# Estimates from a network trained on simulations

Task: estimate the ML-r2SCAN+rVV10 result for B1 MgO(100) on a SiC(110) (F-43m) substrate.
Answer: interface dipole -2.44 eV

Task: estimate the ML-r2SCAN+rVV10 result for orthorhombic Na2PtO2(001) on a tetragonal Bi2O2Se(101) substrate.
Answer: interface dipole -1.09 eV

Task: estimate the ML-r2SCAN+rVV10 result for trigonal HfTe2(0001) on a tetragonal AlInAs2(001) [zincblende (100)] substrate.
Answer: interface dipole 0.10 eV

Q: What does ML-r2SCAN+rVV10 give for Pa-3 PtAs2(100) on F-43m InAs(110)?
A: The interface dipole is 0.61 eV.

Task: estimate the ML-r2SCAN+rVV10 result for cubic Mg2Sn(110) on an orthorhombic Sc2Se3(111) substrate.
Answer: interface dipole -0.51 eV

Task: estimate the ML-r2SCAN+rVV10 result for face-centered cubic Ag(100) on a cubic AlP(100) substrate.
Answer: interface dipole -1.08 eV

Q: What does ML-r2SCAN+rVV10 give for face-centered cubic Au(111) on a trigonal CaZn2As2(0001) substrate, coincidence cell 2?
A: The interface dipole is 0.93 eV.

Task: estimate the ML-r2SCAN+rVV10 result for tetragonal NbO2(100) on a cubic AgBr(100) substrate.
Answer: interface dipole -0.57 eV

Q: What does ML-r2SCAN+rVV10 give for orthorhombic ScAlN2(110) [wurtzite (10-10)] on a cubic CaO(100) substrate?
A: The interface dipole is 1.51 eV.

Q: What does ML-r2SCAN+rVV10 give for trigonal MgBr2(0001) on a rhombohedral Al2O3(01-12) substrate?
A: The interface dipole is -0.29 eV.

Q: What does ML-r2SCAN+rVV10 give for hexagonal close-packed Lu(0001) on a rhombohedral BaSiF6(11-20) substrate?
A: The interface dipole is 1.03 eV.

Task: estimate the ML-r2SCAN+rVV10 result for cubic PbF2(110) on a tetragonal InGaAs2(001) [zincblende (100)] substrate, coincidence cell 2.
Answer: interface dipole -1.01 eV

Q: What does ML-r2SCAN+rVV10 give for monoclinic Nb2Se3(10-1) on a cubic Y2O3(110) substrate?
A: The interface dipole is 1.49 eV.

Task: estimate the ML-r2SCAN+rVV10 result for trigonal MgI2(0001) on a cubic NaF(100) substrate, coincidence cell 2.
Answer: interface dipole 0.11 eV

Task: estimate the ML-r2SCAN+rVV10 result for I4/mcm Hf2Si(211) on P42/mnm CdTa2O6(100).
Answer: interface dipole -0.78 eV

Task: estimate the ML-r2SCAN+rVV10 result for cubic RbAu(110) on a tetragonal Rb2HgO2(101) substrate.
Answer: interface dipole 1.50 eV